Calculated results with some random noise added

According to approximate DFT-HSE06, an oxygen vacancy defect next to an interstitial hydrogen atom in rutile TiO₂ [P4₂/mnm] (remark: sensitive to the host's soft mode; v_O–H_i(+3) may not be converged; the atom fills the vacancy) has a trap level E_t − E_v (3+/+) of 2.57 eV.

According to approximate DFT-HSE06, an iron-on-aluminum substitution in α-Al₂O₃ has a trap level E_t − E_v (0/−) of 4.19 eV.

At the approximate DFT-HSE06 level, a hafnium–oxygen divacancy in ZrHfO₄ [Pc] (ordered mixed crystal) (remark: the host may rearrange around v_Hf–v_O(+1); the host may rearrange around v_Hf–v_O(0)) shows a trap level E_t − E_v (+/0) of 1.27 eV.

According to approximate DFT-HSE06, P on Si's site next to interstitial H in 3C-SiC [F-43m] has a trap level E_t − E_v (2+/0) of 1.11 eV.

At the approximate DFT-HSE06 level, a silicon-on-nitrogen antisite defect next to a nitrogen vacancy defect in β-Si₃N₄ [P6₃/m] shows a trap level E_t − E_v (2−/3−) of 5.41 eV.

According to approximate DFT-HSE06, a boron-on-nitrogen antisite defect next to a beryllium-on-boron substitution in h-BN has a trap level E_t − E_v (0/−) of 3.08 eV.

According to approximate DFT-HSE06, Sn on Zn's site next to a vacancy of Zn in wurtzite ZnO [P63mc] has a trap level E_t − E_v (2+/+) of 0.51 eV.

According to approximate DFT-HSE06, an aluminum-on-yttrium substitution next to an interstitial hydrogen atom in cubic Y₂O₃ [Ia-3] has a trap level E_t − E_v (2+/+) of 0.96 eV.

According to approximate DFT-HSE06, Be on Ga's site next to Fe on Ga's site in wurtzite GaN [P63mc] has a trap level E_t − E_v (+/0) of 0.17 eV.

At the approximate DFT-HSE06 level, a magnesium-on-hafnium substitution next to a tantalum-on-hafnium substitution in o-HfO₂ [Pca2₁] shows a trap level E_t − E_v (−/2−) of 4.97 eV.

According to approximate DFT-HSE06, Al on La's site next to Zr on La's site in hexagonal La2O3 [P-3m1] (remark: the host may rearrange around Al_La–Zr_La(+2)) has a trap level E_t − E_v (2+/+) of 0.82 eV.

According to approximate DFT-HSE06, a fluorine-on-oxygen substitution next to a molybdenum-on-indium substitution in c-In₂O₃ has a trap level E_t − E_v (4+/3+) of 1.17 eV.

According to approximate DFT-HSE06, Al on Si's site next to Mg on Si's site in alpha-quartz SiO2 [P3221] (remark: the host may rearrange around Al_Si–Mg_Si(+1); the host may rearrange around Al_Si–Mg_Si(0)) has a trap level E_t − E_v (+/0) of 1.26 eV.

At the approximate DFT-HSE06 level, a silicon-on-zirconium substitution next to a titanium-on-zirconium substitution in monoclinic ZrO₂ [P2₁/c] shows a trap level E_t − E_v (+/0) of 0.69 eV.

At the approximate DFT-HSE06 level, a fluorine-on-oxygen substitution next to a zirconium vacancy defect in zircon (ZrSiO₄) (remark: the host may rearrange around F_O–v_Zr(+1)) shows a trap level E_t − E_v (+/−) of 1.47 eV.

According to approximate DFT-HSE06, a tin-on-gallium substitution next to a tungsten-on-indium substitution in ZnGaInO₄ [P2/m] (ordered mixed crystal) (remark: Sn_Ga–W_In(+4) can rearrange into a lower defect; Sn_Ga–W_In(+4) may not be converged; Sn_Ga–W_In(+3) can rearrange into a lower defect) has a trap level E_t − E_v (4+/3+) of 1.36 eV.

According to approximate DFT-HSE06, a phosphorus-on-silicon substitution next to an interstitial hydrogen atom in hafnon (HfSiO₄) (remark: some electrons of P_Si–H_i(-4) may be the host's own) has a trap level E_t − E_v (2−/4−) of 7.11 eV.

According to approximate DFT-HSE06, an aluminum-on-scandium substitution next to an aluminum-on-scandium substitution in bixbyite Sc₂O₃ has a trap level E_t − E_v (0/−) of 5.5 eV.

At the approximate DFT-HSE06 level, a nitrogen-on-arsenic substitution next to a sulfur-on-arsenic substitution in cubic GaAs (remark: the host may rearrange around N_As–S_As(-1)) shows a trap level E_t − E_v (+/−) of 1.55 eV.

According to approximate DFT-HSE06, F on O's site next to N on O's site in Si2N2O [Cmc21] (remark: F_O–N_O(-2) has rearranged away from the named sites) has a trap level E_t − E_v (0/2−) of 4.63 eV.

According to approximate DFT-HSE06, substitutional gold next to an interstitial lithium atom in diamond cubic Si [Fd-3m] has a trap level E_t − E_v (0/−) of 0.36 eV.

At the approximate DFT-HSE06 level, F on O's site next to a vacancy of Ge in α-quartz GeO2 [P3121] (remark: F_O–v_Ge(+1) can rearrange into a lower defect; F_O–v_Ge can rearrange into a lower defect) shows a trap level E_t − E_v (+/0) of 2.56 eV.

According to approximate DFT-HSE06, a nitrogen-on-oxygen substitution in rhombohedral AlLaO₃ has a trap level E_t − E_v (4+/3+) of 0.37 eV.

According to approximate DFT-HSE06, Be on C's site in C [Fd-3m] has a trap level E_t − E_v (−/2−) of 3.26 eV.

At the approximate DFT-HSE06 level, a niobium-on-titanium substitution next to a titanium vacancy defect in antiferrodistortive TiSrO₃ (remark: sensitive to the host's soft mode; the perfect host can distort, which the reference lacks; the host may rearrange around Nb_Ti–v_Ti(+1); Nb_Ti–v_Ti can rearrange into a lower defect) shows a trap level E_t − E_v (+/3−) of 0.74 eV.

At the approximate DFT-HSE06 level, a titanium-on-gallium substitution next to a gallium vacancy defect in β-Ga₂O₃ shows a trap level E_t − E_v (0/2−) of 1.74 eV.

According to approximate DFT-HSE06, O on P's site next to Sn on In's site in zinc-blende InP [F-43m] has a trap level E_t − E_v (2+/0) of -0.08 eV.

According to approximate DFT-HSE06, a sulfur vacancy defect next to an interstitial hydrogen atom in 2H-MoS₂ [P6₃/mmc] has a trap level E_t − E_v (+/0) of 0.21 eV.

At the approximate DFT-HSE06 level, a nitrogen-on-oxygen substitution in cuprite Cu₂O shows a trap level E_t − E_v (0/−) of 0.44 eV.